# A fitted model's guesses for possibly hypothetical materials

compound & space group & case & method & remark & result \\
\hline
InAs(110) covered by LaOBr(001), fit 2 & - & - & ML-r²SCAN+rVV10 with HSE06 band edges & - & barrier height for holes going from LaOBr to InAs -2.69 eV \\
Zr$_{3}$C (1 1 0) surface & F$\bar{4}$3m & - & ML-r²SCAN & - & work function φ 3.30 eV \\
interface of Ba$_{0.5}$Ca$_{0.5}$Zr$_{0.5}$Hf$_{0.5}$O$_{3}$ with PbTiO$_{3}$ on Ba$_{0.5}$Ca$_{0.5}$SnO$_{3}$(001) & - & - & an ML model of a dielectric-dependent hybrid + SOC & this method failed a lab check & barrier height for electrons going from Ba$_{0.5}$Ca$_{0.5}$Zr$_{0.5}$Hf$_{0.5}$O$_{3}$ to PbTiO$_{3}$ -1.91 eV \\
Y3BiSb2 & Immm & - & ML-r²SCAN & - & formation energy -1.33 eV/atom \\
ML WS$_{2}$ covered by amorphous Nb$_{0.6}$Ge$_{0.4}$O$_{1.67}$N$_{0.42}$ & - & - & ML-r²SCAN with hybrid band edges & a learned potential made the glass; this method failed a lab check & conduction band offset (Nb$_{0.6}$Ge$_{0.4}$O$_{1.67}$N$_{0.42}$ relative to WS$_{2}$) 0.07 eV \\
Hf2PNSe & P-3m1 & (11-23) surface & ML-GGA-PBEsol & - & work function φ 4.65 eV \\
Ba$_{2}$CdAsP & Cmc2$_{1}$ & - & ML-HSE & - & estimated energy gap 1.19 eV \\
Mg$_{2}$BeTe$_{3}$ & Cmc2$_{1}$ & substitutional lithium on the magnesium site & ML-HSE & further charges may be stable & (0/−1) CTL above the VBM 0.35 eV \\
Tb$_{4}$Pt$_{3}$Zn & Pmm2 & single Pt ↔ Zn site swap, charge: 0 & ML-r²SCAN & - & site-exchange energy for two neighboring atoms 0.56 eV \\
PbMg16Hf15O48 & R3 & - & ML-r²SCAN & - & shear modulus G 89 GPa \\
La3Au2Te3 & Cmcm & (010) surface & ML-r²SCAN & - & work function φ 3.66 eV \\
In0.1875Al0.8125Sb/GaAs0.0625Sb0.9375 on AlSb(110) & - & - & ML-HSE06 + SOC & this method failed a lab check & barrier height for electrons going from In$_{0.1875}$Al$_{0.8125}$Sb to GaAs$_{0.0625}$Sb$_{0.9375}$ -0.71 eV \\
Cs$_{2}$Na$_{3}$H$_{5}$ & C2/m & substitutional barium on the cesium site & ML-HSE & further charges may be stable & (0/−1) CTL above the VBM 4.03 eV \\
Y$_{4}$Zr$_{6}$Co$_{3}$Ru$_{4}$Au$_{3}$ & Cm & - & ML-r²SCAN & - & estimated energy gap 0.00 eV \\
FeP$_{2}$(001) covered by Bi$_{2}$Se$_{3}$(0001) & - & - & ML-r²SCAN+rVV10 with HSE06 band edges & - & barrier height for holes going from Bi$_{2}$Se$_{3}$ to FeP$_{2}$ -0.05 eV \\
NaSbI4 & P2/c & - & ML-r²SCAN+rVV10 & - & m$_{h}$* 1.47 mₑ \\
K$_{2}$PuFe$_{2}$PbCl$_{13}$ & R$\bar{3}$ & - & ML-r²SCAN+U+rVV10 and HSE06 & - & ε(0) 8.7 \\
O$_{16}$H$_{13}$Br$_{4}$N & P$\bar{1}$ & - & ML-r²SCAN+rVV10 & - & formation energy -0.57 eV/atom \\
PdCu$_{6}$Zn$_{2}$ & C2/m & - & ML-r²SCAN & - & shear modulus G 46.2 GPa \\
La$_{2}$GeO$_{2}$S$_{3}$ & Pnma & calculated at 300 K & ML-r²SCAN & - & lattice thermal conductivity κ$_{l}$ in the absence of isotopic disorder 2.57 W m-1 K-1 \\
monolayer GaS on HfSiS & - & - & ML-r²SCAN+rVV10 with HSE06 band edges & this method failed a lab check & electron barrier height 1.19 eV \\
4H-SiC covered by amorphous Mg$_{0.8}$Si$_{0.2}$O$_{1.2}$ & - & - & ML-r²SCAN with hybrid band edges & a learned potential made the glass; this method failed a lab check & conduction band offset (Mg$_{0.8}$Si$_{0.2}$O$_{1.2}$ relative to 4H-SiC) 0.67 eV \\
amorphous zirconium titanium tantalum hafnium oxide (Ti/(Zr+Ti+Ta+Hf) = 0.28, Ta/(Zr+Ti+Ta+Hf) = 0.19, Hf/(Zr+Ti+Ta+Hf) = 0.08) & - & - & ML-r²SCAN+rVV10 & a learned potential made the glass & Young's modulus (Y) 125 GPa \\
interface between Cu$_{3}$Au(111) and HfO$_{2}$(111) (baddeleyite structure) & - & - & ML-r²SCAN+rVV10 with HSE06 band edges & - & electron barrier height 1.92 eV \\